In₀.₂₅Ga₀.₇₅As₀.₃₁₂₅P₀.₆₈₇₅–AlAs heterointerface, coherently strained to (001)-oriented GaAs
functional: ML-HSE06+SOC
remark: this method failed a lab check
hole barrier from the first layer into the second: 0.30 eV

Ga₀.₃₁₂₅Al₀.₆₈₇₅P–Al₀.₈₇₅Ga₀.₁₂₅As₀.₃₁₂₅P₀.₆₈₇₅ heterointerface, coherently strained to (001)-oriented GaP
functional: ML-HSE06+SOC
remark: this method failed a lab check
hole barrier from the first layer into the second: -0.17 eV

In₀.₂₅Ga₀.₇₅As₀.₄₃₇₅P₀.₅₆₂₅–InP heterointerface, coherently strained to (001)-oriented GaSb
functional: ML-HSE06+SOC
remark: this method failed a lab check
hole barrier from the first layer into the second: 0.40 eV

Al0.375Ga0.625N/In0.1875Al0.375Ga0.4375N on ZnO(0001)
functional: ML-HSE06+SOC
remark: this method failed a lab check
hole barrier from the first layer into the second: -0.09 eV

GaAs0.25Sb0.75/AlAs0.5Sb0.5 on GaAs(001)
functional: ML-HSE06+SOC
remark: this method failed a lab check
hole barrier from the first layer into the second: 0.75 eV

Si0.5Ge0.5/Si0.4375Ge0.5Sn0.0625 on Ge(110)
functional: ML-HSE06+SOC
remark: this method failed a lab check
hole barrier from the first layer into the second: -0.07 eV

In0.8125Ga0.1875As0.75P0.25/In0.0625Al0.6875Ga0.25As0.5625Sb0.4375 on GaAs(001)
functional: ML-HSE06+SOC
remark: this method failed a lab check
hole barrier from the first layer into the second: -0.18 eV

In₀.₇₅Ga₀.₂₅As₀.₆₈₇₅P₀.₃₁₂₅–Al₀.₇₅Ga₀.₂₅As₀.₅₆₂₅Sb₀.₄₃₇₅ heterointerface, coherently strained to (110)-oriented GaSb
functional: ML-HSE06+SOC
remark: this method failed a lab check
hole barrier from the first layer into the second: -0.12 eV

Ge₀.₅₉₃₇₅Si₀.₄₀₆₂₅–In₀.₄₃₇₅Al₀.₁₂₅Ga₀.₄₃₇₅P heterointerface, coherently strained to (110)-oriented GaAs
functional: ML-HSE06+SOC
remark: this method failed a lab check
hole barrier from the first layer into the second: 0.81 eV

AlSb–Al₀.₆₂₅In₀.₃₇₅As heterointerface, coherently strained to (001)-oriented GaSb
functional: ML-HSE06+SOC
remark: this method failed a lab check
hole barrier from the first layer into the second: 0.32 eV

InP/AlAs0.5625Sb0.4375 on InP(001)
functional: ML-HSE06+SOC
remark: this method failed a lab check
hole barrier from the first layer into the second: -0.40 eV

InAs–In₀.₁₂₅Ga₀.₈₇₅As₀.₃₁₂₅Sb₀.₆₈₇₅ heterointerface, coherently strained to (001)-oriented InP
functional: ML-HSE06+SOC
remark: this method failed a lab check
hole barrier from the first layer into the second: -0.49 eV